Surrogate-model predictions

The nearest-neighbour pair of the Mn_Hf substitutional defect and a single W atom replacing Hf in m-HfO2 was studied in ML-HSE06 (remark: shallow levels aren't counted), where its ε(+3/+2) − E_V equals 0.64 eV.
The Sc_Be-Be_i complex in wurtzite BeO was studied in ML-predicted HSE06 (remark: shallow levels aren't counted), where its ε(-1/-3) − E_V equals 9.01 eV.